Estimated by a model fitted to DFT

crystal; space group; system; functional; remark; result
SnO2; P42/mnm; vacancy-assisted As on Sn sites (with V_Sn), q = -3, rutile; ML-r2SCAN; -; migration energy 2.71 eV
beta-Si3N4; P63/m; nearest-neighbour pair of Nb occupying one Si site and B occupying one Si site; ML-HSE06; -; neutral complex dissociation energy 3.28 eV
β-Ga2O3; C2/m; single Mg atom replacing Ga next to P on the O sublattice; surrogate HSE06; -; complex binding energy for total charge -2 -0.89 eV
WSe2; -; interstitial Br atom in charge state +1, bulk 2H; ML-HSE06; -; diffusion barrier 1.28 eV
zinc-blende GaAs; F-43m; La_Ga-Te_As complex; ML-HSE06; -; binding energy (positive if they attract) (Fermi level at the valence band's top) 0.05 eV
w-AlN; -; complex of Li in place of one Al atom and Sn substituting for Al; ML-estimated HSE06; shallow levels aren't counted; thermodynamic charge transition level (-1/-3) from the valence band 5.41 eV
B3 AlAs; -; Na-on-Al substitution with a single O interstitial as its nearest neighbour; surrogate HSE06; shallow levels aren't counted; energy of the 0/-1 transition above the valence band top 0.67 eV
diamond cubic Si; Fd-3m; complex of zinc at a silicon site and an iron atom at an interstitial site; estimated HSE06; -; binding energy associated with Zn_Si(-2) + Fe_i(+1) → Zn_Si–Fe_i(-1) 1.3 eV
fluorite CeO2; -; F atom at an interstitial site next to interstitial N; ML-HSE06; shallow levels aren't counted; transition level above valence band (0/-2) 2.38 eV
Si2N2O; Cmc21; As on O's site next to P on O's site; ML-estimated HSE06; -; complex binding energy, As_O(+1) + P_O(+1) → As_O–P_O(+2) 1.36 eV
cuprite Cu2O; -; F on O's site next to Sc on Cu's site; surrogate HSE06; -; pair binding energy (F_O(-1) + Sc_Cu(+1) → F_O–Sc_Cu(0)) 1.05 eV
cubic Y2O3; Ia-3; gallium atom occupying an oxygen site next to an extra, interstitial lithium atom; ML-estimated HSE06; shallow levels aren't counted; ε(+4/+2) above the valence band maximum 2.4 eV
4H-SiC; -; 1NN complex of one Al atom in place of a host Si atom with the N interstitial; ML-estimated HSE06; -; energy lowering upon pairing, Al_Si(0) + N_i(+2) → Al_Si–N_i(+2) 1.42 eV
HfZrO4; Pc; S on O's site next to W on Hf's site, an ordered alloy; surrogate HSE06; shallow levels aren't counted; transition level above valence band (-2/-3) 4.91 eV
bulk hexagonal BN; -; Cl on N's site next to Na on B's site; estimated HSE06; shallow levels aren't counted; +1/0 charge-state transition energy above the VBM 2.39 eV
InGaZnO4; P2/m; first-neighbour pair formed by Mg on the In sublattice and one Lu atom in place of a host Zn atom, an ordered alloy; ML-predicted HSE06; shallow levels aren't counted; transition level above valence band (+1/0) 0.17 eV
rhombohedral LaAlO3; -; complex of titanium in place of one lanthanum atom and interstitial lithium; ML-predicted HSE06; -; binding energy (positive if they attract) (Ti_La(-1) + Li_i(+1) → Ti_La–Li_i(0)) 0.66 eV
monoclinic HfO2; -; Si on Hf's site next to interstitial Be; ML-predicted HSE06; shallow levels aren't counted; thermodynamic +2/0 level above the valence band 3.92 eV
Al2O3; R-3c; C migration by the interstitial mechanism, corundum, charge 0; surrogate r2SCAN; -; energy barrier for diffusion (excluding formation) 2.59 eV
monoclinic ZrO2; P21/c; Mn at a site normally held by Zr in the first coordination shell of a single Fe interstitial; ML-predicted HSE06; shallow levels aren't counted; ε(+4/+3) − E_V 0.32 eV
diamond (C); -; nearest-neighbor pair of interstitial hydrogen and a chlorine interstitial; estimated HSE06; shallow levels aren't counted; 0/-1 level, VBM-referenced 5.04 eV
rock-salt MgO; -; P on O's site next to a vacancy of O; ML-estimated HSE06; shallow levels aren't counted; position of the +5/+3 level above the VBM 0.45 eV
hexagonal GaN; -; complex of I substituting for N and Si substituting for Ga; estimated HSE06; -; stabilization energy of the pair in I_N(+2) + Si_Ga(+1) → I_N–Si_Ga(+3) -1.13 eV
zinc-blende CdTe; -; Ba atom at an interstitial site with charge +2; ML-predicted r2SCAN; -; energy barrier for diffusion (excluding formation) 1.09 eV